Calculated results with some random noise added

hafnon, HfSiO4, complex of a vacant O site and a V_Si vacancy by approximate HSE06 (remark: v_O–v_Si can rearrange into a lower defect; v_Si(-4) may not be converged; v_Si can rearrange into a lower defect) -> binding energy of the complex formed via v_O(+2) + v_Si(-4) → v_O–v_Si(-2) 5.95 eV
monoclinic HfO2, substitutional Ta on the Hf site adjacent to the Al-on-Hf substitution by approximate HSE06 -> 0/-1 thermodynamic level below the CBM 0.89 eV
C in Fd-3m, Mg_C-O_C pair by approximate HSE06 -> binding energy (positive if they attract) (Mg_C(0) + O_C(0) → Mg_C–O_C(0)) 6.1 eV
silicon, complex of Zn on the Si site and a Co atom at an interstitial site by approximate HSE06 -> binding energy (positive if they attract) (Zn_Si(0) + Co_i(+1) → Zn_Si–Co_i(+1)) 0.9 eV
4H-SiC, complex of one Al atom in place of a host Si atom and N at a site normally held by C at nearest-neighbour separation by approximate HSE06 -> binding energy evaluated at mid-gap 1.34 eV
monoclinic ZrO2, nitrogen replacing an oxygen atom next to interstitial fluorine by approximate HSE06 (remark: N_O–F_i(0) can rearrange into a lower defect; N_O–F_i can rearrange into a lower defect; F_i can rearrange into a lower defect) -> binding energy associated with N_O(+1) + F_i(-1) → N_O–F_i(0) 1.02 eV
monoclinic Ga2O3, C_O-Zn_Ga complex by approximate HSE06 -> binding energy of the pair in charge state -1 -0.55 eV